Estimates for ideal, clean interfaces

* Pt(111)/ScB2(10−11) interface: surrogate r²SCAN+rVV10 (remark: this method has passed no lab check, and failed one on pairs that react) ideal work of separation (W_sep) 4.2 J/m^2
* Sc(0001) on PdSi(011) (MnP structure): surrogate r²SCAN+rVV10 (remark: this method has passed no lab check, and failed one on pairs that react) ideal work of separation (W_sep) 3.9 J/m^2
* R-3m PdCoO2(01-12) on Pnma Ca2Ge(001): surrogate r²SCAN+rVV10 (remark: this method failed a lab check: work of separation) separation work 1.9 J/m^2
* AlB2-type YbSi2(11-21) deposited on α-Ti2Se(100): surrogate r²SCAN+rVV10 separation work 2.9 J/m^2